Machine-learning estimates, not calculations

GeSe(001) grown on cubic GaN(110) by surrogate r2SCAN+rVV10 => W_sep 1.03 J/m^2
hexagonal BN(0001) grown on In4Te3(010) by surrogate r2SCAN+rVV10 => W_sep 0.19 J/m^2
Mo(100) grown on MgWO4(010) by surrogate r2SCAN+rVV10 (remark: this method failed a lab check: work of separation) => W_sep 1.43 J/m^2
ThNi2(10-11) grown on HoHg(100) by surrogate r2SCAN+rVV10 => W_sep 2.85 J/m^2
Fm-3m Fe3Si(100) on Pm-3n V3Sb(100) by surrogate r2SCAN+rVV10 => W_sep 4.44 J/m^2
BaPd(010) grown on PdS(110) by surrogate r2SCAN+rVV10 (remark: this method failed a lab check: work of separation) => W_sep 1.97 J/m^2
Ta2Ni(110) grown on Cr(100) by surrogate r2SCAN+rVV10 => W_sep 4.11 J/m^2
Tc(0001) grown on CaMoO4(112) by surrogate r2SCAN+rVV10 (remark: this method failed a lab check: work of separation) => W_sep 1.28 J/m^2
NaRhO2(10-14) grown on NaI(110) by surrogate r2SCAN+rVV10 => W_sep 0.61 J/m^2
TiO(001) grown on RuSi(100) by surrogate r2SCAN+rVV10 (remark: this method failed a lab check: work of separation) => W_sep 2.77 J/m^2
Pt(001)/TiSi2(010) (C49 type) stack by surrogate r2SCAN+rVV10 (remark: this method has passed no lab check, and failed one on pairs that react) => W_sep 5.07 J/m^2
LiBr(110) grown on CeO2(110) by surrogate r2SCAN+rVV10 => W_sep 1.01 J/m^2
Hf(0001) grown on LaOF(100) by surrogate r2SCAN+rVV10 (remark: this method failed a lab check: work of separation) => W_sep 1.43 J/m^2
Mo(111) grown on TiW(100) [bcc (100)] by surrogate r2SCAN+rVV10 => W_sep 4.8 J/m^2
Ni(100) grown on Sr2TiO4(001) by surrogate r2SCAN+rVV10 (remark: this method failed a lab check: work of separation) => W_sep 0.91 J/m^2
F-43m CdSe(110) on Immm RbO(001) by surrogate r2SCAN+rVV10 => W_sep 0.3 J/m^2
NaNO3(10-11) grown on CdP2(110) by surrogate r2SCAN+rVV10 => W_sep 0.48 J/m^2
tetragonal PbTiO3(100) grown on orthorhombic CsPbBr3(010) by surrogate r2SCAN+rVV10 => W_sep 0.99 J/m^2
LaBr3(10-10) grown on B6O(0001) by surrogate r2SCAN+rVV10 => W_sep 0.5 J/m^2
P21/c MoO2(010) on Fm-3m Ag(100) by surrogate r2SCAN+rVV10 => W_sep 0.87 J/m^2
ZrB2(10-11) grown on NaCl(110) by surrogate r2SCAN+rVV10 (remark: this method failed a lab check: work of separation) => W_sep 0.73 J/m^2
P63/mmc BaNiO3(10-10) on P3121 AlPO4(10-10) by surrogate r2SCAN+rVV10 => W_sep 0.39 J/m^2
Ti2O(01-11) grown on In2Ge2O7(110) by surrogate r2SCAN+rVV10 (remark: this method failed a lab check: work of separation) => W_sep 3.11 J/m^2
RuO2(110) grown on Mg(10-11) by surrogate r2SCAN+rVV10 => W_sep 3.47 J/m^2